B3 aluminum antimonide (111)A with a fcc copper(110) overlayer, coincidence cell 3
functional: ML-r²SCAN+rVV10 with HSE06 band edges
remark: this method failed a lab check
n-type SBH: 0.9 eV

interface of β-Al₀.₂₅In₀.₅Ga₁.₂₅O₃ with β-(Al₀.₇₅Ga₀.₂₅)₂O₃, strained to β-Ga₂O₃ (2̄01)
functional: an ML model of a dielectric-dependent hybrid with spin–orbit coupling
remark: this method failed a lab check
CBO (β-Al₁.₅Ga₀.₅O₃ relative to β-Al₀.₂₅In₀.₅Ga₁.₂₅O₃): 1.3 eV

In0.0625Al0.1875Ga0.75N/Mg0.125Cd0.0625Zn0.8125O on ZnO(0001)
functional: ML-HSE06 with spin–orbit coupling
remark: this method failed a lab check
VBO (In₀.₀₆₂₅Al₀.₁₈₇₅Ga₀.₇₅N relative to Mg₀.₁₂₅Cd₀.₀₆₂₅Zn₀.₈₁₂₅O): 0.0 eV

amorphous aluminum zinc silicon lanthanum oxide (Zn/(Al+Zn+Si+La) = 0.29, Si/(Al+Zn+Si+La) = 0.08, La/(Al+Zn+Si+La) = 0.06)
functional: ML-r²SCAN
remark: a learned potential made the glass
static relative permittivity: 10

BeSbN (P3m1), (011̄2) slab
functional: ML-r²SCAN+rVV10
surface energy γ: 0.7 J/m2

MgZn₂Te₂S (Cmc2₁), (011) slab
functional: ML-r²SCAN+rVV10
ionization potential (IP): 5.9 eV

TaZnGa₂ (Cmmm)
functional: ML-r²SCAN
formation enthalpy: -0.1 eV atom⁻¹

Ca2Fe3Si (P63/mmc), (10-12) surface
functional: ML-RPBE
RPBE Ead(CO): -2.0 eV

Ba₃MgPtO₆ (R3̄c), interstitial O (Oᵢ)
functional: ML-HSE
remark: further charges may be stable
trap level Et − Ev (0/+1): 0.4 eV

V₆IrSe₁₁S₃ (P1)
functional: ML-r²SCAN+rVV10
B0: 42 GPa

Pu2AlSi2 (Immm)
functional: ML-HSE
estimated Eg: 0.0 eV

a-N-Zr-Ti (33 at.% Zr and 27 at.% Ti, balance N)
functional: ML-r²SCAN
remark: a learned potential made the glass
energy of formation: -1.3 eV atom⁻¹

a-C-P-B-Zr (27 at.% P, 21 at.% B and 7 at.% Zr, balance C)
functional: ML-r²SCAN
remark: a learned potential made the glass
gravimetric density: 4.5 g/cm^3

SrCaMnScO₅ (C2)
functional: ML-r²SCAN+U and HSE06
ion-clamped dielectric constant: 4.1

Sc3Pd2Sn3 (P-62m)
functional: ML-r²SCAN
B0: 96 GPa

silica(001) [P4₁2₁2] with a cubic lanthanum(100) overlayer
functional: ML-r²SCAN+rVV10 with HSE06 band edges
remark: this method failed a lab check
n-type SBH: 2.0 eV

tantalum disilicide/indium arsenide (110) contact
functional: ML-r²SCAN
interfacial energy: 1.6 J/m2

Na2ZnGeO4 (P21/c), (102) surface, from the bulk band edges
functional: ML-HSE
ionization potential (IP): 6.8 eV

amorphous Al0.9Mg0.1O1.24N0.14 on GaN
functional: ML-r²SCAN with hybrid band edges
remark: a learned potential made the glass; this method failed a lab check
CBO (Al₀.₉Mg₀.₁O₁.₂₄N₀.₁₄ relative to GaN): 2.2 eV

CaBiLuO6 (P-31c), (2-1-12) surface, from the bulk band edges
functional: ML-r²SCAN
ionization potential (IP): 6.7 eV

interface of ZnSTe (75% Te) with MgS₀.₃₁₂₅Se₀.₄₃₇₅Te₀.₂₅, strained to InP (001)
functional: ML-HSE06 with spin–orbit coupling
remark: this method failed a lab check
CBO (MgS₀.₃₁₂₅Se₀.₄₃₇₅Te₀.₂₅ relative to ZnS₀.₂₅Te₀.₇₅): 0.1 eV

tantalum ditelluride/zinc oxide (0001) contact
functional: ML-r²SCAN with HSE06 band edges
remark: this method failed a lab check
n-type SBH: -0.8 eV

ordered BeS₀.₅Se₀.₅ (Cm), missing S atom (VS)
functional: ML-r²SCAN+rVV10 with HSE06 band edges
remark: further charges may be stable
trap level Et − Ev (−1/0): 3.2 eV

CaSnS2 (Pmn21)
functional: ML-r²SCAN
static dielectric constant: 55